# Values estimated by a neural network for possibly hypothetical materials (not calculations)

| Formula | Theory | Result |
|---|---|---|
| orthorhombic PbBr2(001)/cubic ScN(100) interface | ML-r²SCAN+rVV10 with HSE06 band edges | valence-band offset (PbBr2 minus ScN) -2.14 eV |
| cubic CdS(110)/orthorhombic Ag3PS4(010) interface | ML-r²SCAN+rVV10 with HSE06 band edges | valence-band offset (CdS minus Ag3PS4) -0.44 eV |